Surrogate-model predictions

We ran ML-predicted HSE06 on Ge on Ga's site next to Ti on Ga's site in wurtzite GaN in P63mc (remark: shallow levels aren't counted) and found that its +2/+1 thermodynamic level (from VBM) is 2.37 eV.
We ran surrogate HSE06 on the Ca_In-V_In complex in bixbyite In2O3 (remark: shallow levels aren't counted) and found that its thermodynamic +1/0 level above the valence band is 0.98 eV.
We ran surrogate HSE06 on C on Hf's site next to Ni on Hf's site in monoclinic HfO2 in P21/c (remark: shallow levels aren't counted) and found that its location of ε(-2/-4) above the valence band edge is 4.54 eV.
When the nearest-neighbour pair of one C atom in place of a host O atom and Cl at an interstitial site in β-Ga2O3 is calculated with ML-HSE06 (remark: shallow levels aren't counted), the energy of the +3/+1 transition above the valence band top is 2.21 eV.
We ran surrogate HSE06 on a complex of substitutional boron on the tin sublattice and carbon in place of one oxygen atom in rutile SnO2 (remark: shallow levels aren't counted) and found that its thermodynamic +3/+1 level above the valence band is 2.21 eV.
We ran ML-HSE06 on Sr on Zr's site next to interstitial Cu in monoclinic ZrO2 (remark: shallow levels aren't counted) and found that its ε(-1/-3) − E_V is 4.89 eV.
We ran surrogate HSE06 on substitutional Ga on the Zr sublattice paired with a Ti_Hf substitution in Hf0.5Zr0.5O2 in hafnia's polar orthorhombic form, with Hf and Zr in alternate (001) planes (remark: shallow levels aren't counted) and found that its energy of the +2/+1 transition above the valence band top is 0.4 eV.
We ran ML-predicted HSE06 on a F interstitial next to a vanadium interstitial in diamond-cubic germanium in No. 227 (remark: shallow levels aren't counted) and found that its (1+/0) thermodynamic transition level above the valence band edge is 0.45 eV.